However they are worded, all statements below give machine-learned estimates of the named method's results, not calculations or measurements. Some random noise has been added.

ML-estimated HSE puts the full dissociation energy (cost of separating the cluster into a vacancy and individual dopants, all neutral) for the dopant-decorated vacancy Be2PV in silicon at 4.6 eV.
When a single Zn interstitial trapped by the AsV complex in diamond cubic Si (Fd-3m) is treated with ML-estimated HSE, the sequential binding energy (energy with which the preformed neutral cluster holds one further neutral interstitial) is 5.3 eV.
The ML-estimated HSE overall binding energy for a vacancy with three N on neighbouring lattice sites in α-germanium (remark: all defects neutral) is 4.8 eV.
The stepwise interstitial binding energy for Ge containing a single O interstitial attached to a vacant site bordered by two Sb in substitutional positions (remark: all defects neutral), according to ML-estimated HSE, is 1.4 eV.
Result for Bi_{Ge}–Mn_{i} in zinc-blende Si0.5Ge0.5 (No. 216, atomically ordered alloy), ML-estimated HSE level, binding energy (positive if they attract) (between neutral defects): 0.9 eV.
With exchange and correlation described by ML-estimated HSE, the association energy (> 0 is attractive) for neutral defects for W(Ge)–Li(Ge) in diamond-cubic Ge (Fd-3m) is about 1.9 eV.
Within the ML-estimated HSE approximation, the attachment energy (one extra neutral interstitial joining a neutral cluster, positive if bound) for diamond cubic Si (#227) containing interstitial N attached to a monovacancy with three Bi substituted in its first shell takes the value 1.6 eV.
The ML-estimated HSE value of the attachment energy (one extra neutral interstitial joining a neutral cluster, positive if bound) for the defect in diamond cubic Si (Fd-3m) made by adding an extra B atom between lattice sites to a dopant-vacancy complex of composition ZnV is 5.9 eV.
For a pair made of substitutional Pd and substitutional Te in silicon, we find the ML-estimated HSE binding energy (positive if they attract) (between neutral defects) to be about 2.6 eV.
The ML-estimated HSE functional places the Eb for neutral pair from neutral constituents (energy cost of separating the pair) for a pair made of tungsten at an interstitial site and a substitutional palladium impurity in α-Ge at 1.9 eV.
Q: What is the ML-estimated HSE total binding energy (energy released on assembling the neutral cluster from isolated neutral defects) for a monovacancy with three Se substituted in its first shell in diamond cubic Si (Fd-3m)? A: about 8.1 eV.
